Machine-learning estimates, not calculations

When a silver substitutional complexed with a magnesium substitutional (AgSi–MgSi) in c-Si is calculated with ML-predicted DFT-HSE06, the binding energy Eb (positive if bound) for neutral defects is 2.11 eV.
We ran ML-predicted DFT-HSE06 on interstitial Cr next to interstitial Li in CaF2 (Fm-3m) and found that its binding energy Eb (positive if bound) for Crᵢ⁰ + Liᵢ⁺ -> (Crᵢ-Liᵢ)⁺ is 0.34 eV.
When P on Hf's site next to Y on Hf's site in monoclinic HfO2 (P21/c) is calculated with ML-estimated DFT-HSE06, the binding energy Eb (positive if bound) for Fermi level at the host's own trapped hole's level is 0.7 eV.
When S on O's site next to Zn on Al's site in α-Al2O3 (R-3c) is calculated with ML-DFT-HSE06, the binding energy Eb (positive if bound) for S(O)²⁺ + Zn(Al)⁻ -> (S(O)-Zn(Al))⁺ is 1.58 eV.
We ran ML-estimated DFT-HSE06 on a beryllium substitutional on gallium complexed with a gallium interstitial (Be(Ga)–Gaᵢ) in α-GaN and found that its binding energy Eb (positive if bound) for Be(Ga)⁻ + Gaᵢ³⁺ -> (Be(Ga)-Gaᵢ)²⁺ is 4.18 eV.
When a strontium substitutional on lanthanum complexed with a chlorine interstitial defect (Sr(La)–Clᵢ) in rhombohedral LaAlO₃ (R3̄c) is calculated with surrogate DFT-HSE06, the binding energy Eb (positive if bound) for neutral defects is 2.35 eV.
When Se on O's site next to Te on O's site in cubic Y2O3 (Ia-3) is calculated with ML-predicted DFT-HSE06, the binding energy Eb (positive if bound) for neutral defects is 0.53 eV.
When an oxygen substitutional on arsenic complexed with a strontium substitutional on gallium (OAs–SrGa) in cubic GaAs is calculated with ML-DFT-HSE06, the binding energy Eb (positive if bound) for O(As)⁺ + Sr(Ga)⁻ -> (O(As)-Sr(Ga))⁰ is 1.73 eV.
When interstitial Li next to interstitial Li in zinc-blende ZnS (F-43m) is calculated with ML-predicted DFT-HSE06, the binding energy Eb (positive if bound) for Liᵢ⁺ + Liᵢ⁺ -> (Liᵢ-Liᵢ)²⁺ is -0.29 eV.
When a magnesium substitutional on gallium complexed with a molybdenum substitutional on gallium (MgGa–MoGa) in beta-Ga₂O₃ (C2/m) is calculated with surrogate DFT-HSE06, the binding energy Eb (positive if bound) for n-type limit, EF = Ec is 0.02 eV.
When a tin substitutional on silicon complexed with an iron interstitial defect (Sn(Si)–Feᵢ) in β-Si₃N₄ is calculated with estimated DFT-HSE06, the binding energy Eb (positive if bound) for Sn(Si)²⁻ + Feᵢ⁰ -> (Sn(Si)-Feᵢ)²⁻ is 0.67 eV.
When an oxygen substitutional complexed with a carbon interstitial (O(C)–Cᵢ) in cubic diamond (C) is calculated with surrogate DFT-HSE06, the binding energy Eb (positive if bound) for neutral defects is 5.34 eV.
When a beryllium substitutional on aluminum complexed with a cobalt interstitial defect (Be(Al)–Coᵢ) in wurtzite AlN (P6₃mc) is calculated with ML-estimated DFT-HSE06, the binding energy Eb (positive if bound) for p-type limit, EF = Ev is 1.72 eV.
We ran estimated DFT-HSE06 on a phosphorus substitutional on lanthanum complexed with a sulfur substitutional on oxygen (PLa–SO) in hexagonal La₂O₃ and found that its binding energy Eb (positive if bound) for P(La)³⁻ + S(O)⁰ -> (P(La)-S(O))³⁻ is 1.26 eV.
When Zn on Ge's site next to Zn on Ge's site in diamond-cubic Ge (Fd-3m) is calculated with surrogate DFT-HSE06, the binding energy Eb (positive if bound) for Zn(Ge)²⁻ + Zn(Ge)²⁻ + 2 h⁺ -> (Zn(Ge)-Zn(Ge))²⁻ is -0.26 eV.
When Al on In's site next to S on P's site in zinc-blende InP (F-43m) is calculated with estimated DFT-HSE06, the binding energy Eb (positive if bound) for Al(In)⁰ + S(P)⁺ -> (Al(In)-S(P))⁺ is -0.06 eV.
When C on Si's site next to Sn on Si's site in zinc-blende SiGe (F-43m) (an ordered alloy) is calculated with ML-predicted DFT-HSE06, the binding energy Eb (positive if bound) for neutral defects is 0.15 eV.
When a magnesium substitutional on titanium complexed with a sodium interstitial defect (Mg(Ti)–Naᵢ) in anatase (TiO₂) is calculated with surrogate DFT-HSE06, the binding energy Eb (positive if bound) for Mg(Ti)⁺ + Naᵢ⁺ -> (Mg(Ti)-Naᵢ)²⁺ is 0.15 eV.
When a boron dopant on a zinc site neighboring a chlorine dopant on a tellurium site in ZnTe (zinc telluride) (F-43m, No. 216) is calculated with surrogate DFT-HSE06, the binding energy Eb (positive if bound) for EF = Ev + Eg/2 is -0.13 eV.
We ran surrogate DFT-HSE06 on a fluorine substitutional on oxygen complexed with a sulfur substitutional on oxygen (FO–SO) in baddeleyite (ZrO₂) and found that its binding energy Eb (positive if bound) for F(O)⁺ + S(O)⁶⁺ -> (F(O)-S(O))⁷⁺ is -0.7 eV.
When an indium substitutional on zirconium complexed with an yttrium substitutional on zirconium (InZr–YZr) in ordered Hf₀.₅Zr₀.₅O₂ (Pc) (ordered alloy structure) is calculated with ML-estimated DFT-HSE06, the binding energy Eb (positive if bound) for neutral defects is 0.79 eV.
When a bromine substitutional on tellurium complexed with a lithium substitutional on cadmium (BrTe–LiCd) in zinc blende CdTe is calculated with ML-estimated DFT-HSE06, the binding energy Eb (positive if bound) for EF = Ev + Eg/2 is 0.61 eV.
When a barium substitutional on beryllium complexed with a strontium substitutional on beryllium (BaBe–SrBe) in wurtzite BeO (P6₃mc) is calculated with estimated DFT-HSE06, the binding energy Eb (positive if bound) for Ba(Be)²⁻ + Sr(Be)⁰ -> (Ba(Be)-Sr(Be))²⁻ is 1.25 eV.
When a tungsten substitutional on gallium complexed with an yttrium substitutional on indium (WGa–YIn) in InGaZnO₄ (P2/m) (ordered alloy structure) is calculated with estimated DFT-HSE06, the binding energy Eb (positive if bound) for neutral defects is 0.07 eV.